# Surrogate-model predictions for known or invented materials (not simulated directly)

ML-r2SCAN+rVV10 predicts that Bi3RhS6 (P21/m) (at 300 K) has an isotopically pure lattice thermal conductivity of 1.34 W/(m K). ML-r2SCAN+rVV10 predicts that Zn2AuBaTe2S2 (Cm) has a predicted band gap of 0.00 eV. ML-r2SCAN meta-GGA gives Sr2Ca6Ru (Fm-3m) a bulk modulus of 17.1 GPa. ML-HSE06 hybrid DFT gives Ba3ZnAs12O32 (C2/m) a predicted band gap of 4.49 eV. ML-r2SCAN meta-GGA predicts that TiMn2Ni2S (P1) has a predicted band gap of 0.00 eV. ML-r2SCAN meta-GGA gives the (121) surface of Ce5As4Se (Immm) a surface energy of 0.73 J/m2. ML-r2SCAN meta-GGA gives a (001) slab of YScO2S (P4mm) (from the bulk band edges) an ionization energy of 7.12 eV. ML-r2SCAN meta-GGA predicts that a (11-1) slab of La2Cu3ReO4 (P-1) (from the bulk band edges) has an ionization energy of 3.57 eV. ML-r2SCAN+rVV10 with HSE06 band edges gives the OsP2(101) [Pnnm]/PbSe(100) [Fm-3m] interface a valence offset (film less substrate) of -0.17 eV. ML-r2SCAN+rVV10 with HSE06 band edges predicts that the Co interstitial (Co_i) in ScInS3 (Cmc21) (growth conditions most conducive to defect formation) (remark: further charges may be stable) has a formation energy with Fermi level in mid gap of 1.04 eV. ML-r2SCAN+rVV10 with HSE06 band edges gives a Sn(100) [I41/amd]/BeSe(100) [F-43m] stack (remark: this method failed a lab check) an electron barrier of 1.98 eV. ML-r2SCAN+rVV10 predicts that Mo5Si3(101) [I4/mcm]/Ta2GaN(0001) [P63/mmc] (remark: this method failed a lab check) has a work of separation of 5.15 J/m².